{"formula": "Li2PbMgO4", "sg": "Pnma, #62", "xc": "ML-DFT (r2SCAN)", "average linear thermal expansivity at T = 300 K [×10⁻⁶ K⁻¹]": 17.4}
{"formula": "NbPt8", "sg": "I4/mmm", "xc": "ML-r²SCAN, quasi-harmonic to first order", "average linear CTE at 300 K (r2SCAN) [×10⁻⁶ K⁻¹]": 8.8}
{"formula": "Nd3Y3Se4S3", "sg": "I4/mmm, #139", "xc": "ML-r²SCAN, quasi-harmonic to first order", "average linear CTE at 300 K (r2SCAN) [×10⁻⁶ K⁻¹]": 10.9}
{"formula": "Ti2MoAu", "sg": "Fm-3m, #225", "xc": "ML-r²SCAN, quasi-harmonic to first order", "average linear CTE at 300 K (r2SCAN) [×10⁻⁶ K⁻¹]": 8.0}
{"formula": "Sr3AlCr2Si5Se", "sg": "P-3, #147", "xc": "ML-r²SCAN, quasi-harmonic to first order", "average linear CTE at 300 K (r2SCAN) [×10⁻⁶ K⁻¹]": 12.8}
{"formula": "NaY2Si6", "sg": "P-3m1, #164", "xc": "ML-r²SCAN, quasi-harmonic to first order", "average linear CTE at 300 K (r2SCAN) [×10⁻⁶ K⁻¹]": 15.3}
{"formula": "Mn5Ga2Si", "sg": "I4/mmm", "xc": "ML-DFT (r2SCAN)", "average linear thermal expansivity at T = 300 K [×10⁻⁶ K⁻¹]": 14.8}
{"formula": "Li2CePN", "sg": "P-1, #2", "xc": "ML-r²SCAN, quasi-harmonic to first order", "average linear CTE at 300 K (r2SCAN) [×10⁻⁶ K⁻¹]": 16.4}